Estimated by a model fitted to DFT

Within ML-estimated r²SCAN+rVV10, Sr$_{2}$NBr (10-14) with a Sb$_{2}$Te (0001) overlayer (remark: this method failed a lab check: work of separation) is found to have a work of separation W$_{sep}$ of 0.5 J/m^2.

TaIr$_{3}$ (100) with a CrB$_{4}$ (100) overlayer was studied in ML-estimated r²SCAN+rVV10, where its work of separation W$_{sep}$ equals 5.9 J/m^2.

AlGaN$_{2}$ (100) [wurtzite (11-20)] with a Pt$_{3}$Ge (101) overlayer was studied in ML-estimated r²SCAN+rVV10 (remark: this method failed a lab check: work of separation), where its work of separation W$_{sep}$ equals 2.4 J/m^2.

RbHoSe$_{2}$ (10-14) with a NiSi (111) overlayer was studied in ML-estimated r²SCAN+rVV10 (remark: this method failed a lab check: work of separation), where its work of separation W$_{sep}$ equals 1.1 J/m^2.

RuAs$_{2}$ (010) with a TbVO$_{4}$ (110) overlayer was studied in ML-estimated r²SCAN+rVV10, where its work of separation W$_{sep}$ equals 1 J/m^2.

Within ML-estimated r²SCAN+rVV10, PaAs (100) with a Ni$_{3}$Sn$_{4}$ (100) overlayer is found to have a work of separation W$_{sep}$ of 2.5 J/m^2.

NbO (100) with a Cu$_{3}$Al (021) overlayer was studied in ML-estimated r²SCAN+rVV10, where its work of separation W$_{sep}$ equals 3.2 J/m^2.

the Y (0001)–V-terminated cubic perovskite-type SrVO$_{3}$ (001) interface was studied in ML-estimated r²SCAN+rVV10 (remark: this method has passed no lab check, and failed one on pairs that react), where its work of separation W$_{sep}$ equals 3.4 J/m^2.

the Ni (111)–orthorhombic perovskite-type YAlO$_{3}$ (010) interface was studied in ML-estimated r²SCAN+rVV10 (remark: this method failed a lab check: a work of adhesion's change between two substrates), where its work of separation W$_{sep}$ equals 2.1 J/m^2.

Within ML-estimated r²SCAN+rVV10, Cu (110) with a Mo$_{3}$Ga (100) overlayer is found to have a work of separation W$_{sep}$ of 4.1 J/m^2.

Within ML-estimated r²SCAN+rVV10, Fm-3m RbCl(100) on P212121 BaGeO3(001) is found to have a work of separation W$_{sep}$ of 0.5 J/m^2.

Within ML-estimated r²SCAN+rVV10, IrO$_{2}$ (110) with a Nd (0001) overlayer is found to have a work of separation W$_{sep}$ of 5.2 J/m^2.

Within ML-estimated r²SCAN+rVV10, Ga$_{2}$AsP (100) [zincblende (110)] with a ZnAl$_{2}$O$_{4}$ (110) overlayer is found to have a work of separation W$_{sep}$ of 1.2 J/m^2.

LaCuO$_{3}$ (01-12) with a Pt$_{2}$Si (112) overlayer was studied in ML-estimated r²SCAN+rVV10, where its work of separation W$_{sep}$ equals 2.7 J/m^2.

hexagonal CdS (11-20) with a Sc$_{2}$Te$_{3}$ (001) overlayer was studied in ML-estimated r²SCAN+rVV10, where its work of separation W$_{sep}$ equals 0.4 J/m^2.

MoP (10-10) with a Mo$_{3}$Ge (100) overlayer was studied in ML-estimated r²SCAN+rVV10, where its work of separation W$_{sep}$ equals 3.6 J/m^2.

Within ML-estimated r²SCAN+rVV10, Nb$_{3}$Ge (100) with an AuZn (100) overlayer is found to have a work of separation W$_{sep}$ of 3.5 J/m^2.

Within ML-estimated r²SCAN+rVV10, Ni$_{2}$Si (100) with a HfB$_{12}$ (100) overlayer is found to have a work of separation W$_{sep}$ of 4.2 J/m^2.

SrSn (111) with a Nb$_{2}$AlC (0001) overlayer was studied in ML-estimated r²SCAN+rVV10, where its work of separation W$_{sep}$ equals 2.7 J/m^2.

Ti$_{2}$N (110) with a HfW$_{2}$ (110) overlayer was studied in ML-estimated r²SCAN+rVV10, where its work of separation W$_{sep}$ equals 4.5 J/m^2.

Fdd2 PtF4(010) on P42/nmc HfO2(101) was studied in ML-estimated r²SCAN+rVV10, where its work of separation W$_{sep}$ equals 0.8 J/m^2.

SrZnO$_{2}$ (001) with a VN (100) overlayer was studied in ML-estimated r²SCAN+rVV10 (remark: this method failed a lab check: work of separation), where its work of separation W$_{sep}$ equals 1.6 J/m^2.

CuSe$_{2}$ (001) with an YMg (100) overlayer was studied in ML-estimated r²SCAN+rVV10, where its work of separation W$_{sep}$ equals 4.8 J/m^2.

P4/mmm TiAl(110) on Pmn21 Te2SO7(010) was studied in ML-estimated r²SCAN+rVV10 (remark: this method failed a lab check: work of separation), where its work of separation W$_{sep}$ equals 0.8 J/m^2.

Within ML-estimated r²SCAN+rVV10, Pd$_{13}$Te$_{3}$ (111) with a LiZn (111) overlayer is found to have a work of separation W$_{sep}$ of 3.1 J/m^2.

Within ML-estimated r²SCAN+rVV10, Pa-3 ZnSe2(110) on P42/mnm GeO2(110) is found to have a work of separation W$_{sep}$ of 1 J/m^2.

AgInS$_{2}$ (110) with an Os (10-10) overlayer was studied in ML-estimated r²SCAN+rVV10 (remark: this method failed a lab check: work of separation), where its work of separation W$_{sep}$ equals 2.4 J/m^2.

Within ML-estimated r²SCAN+rVV10, I4/mmm NbGa3(001) on P4/nmm TaMoN(001) is found to have a work of separation W$_{sep}$ of 2 J/m^2.

CaIn$_{2}$P$_{2}$ (10-10) with a PaIr$_{3}$ (110) overlayer was studied in ML-estimated r²SCAN+rVV10 (remark: this method failed a lab check: work of separation), where its work of separation W$_{sep}$ equals 2.5 J/m^2.

Within ML-estimated r²SCAN+rVV10, LaZn (110) with a VN (100) overlayer is found to have a work of separation W$_{sep}$ of 1.7 J/m^2.

the rhombohedral LiCoO2(0001)/cubic RbF(100) interface was studied in ML-estimated r²SCAN+rVV10, where its work of separation W$_{sep}$ equals 0.8 J/m^2.

Within ML-estimated r²SCAN+rVV10, CaTiO$_{3}$ (001) with a Na$_{2}$O (110) overlayer is found to have a work of separation W$_{sep}$ of 1.6 J/m^2.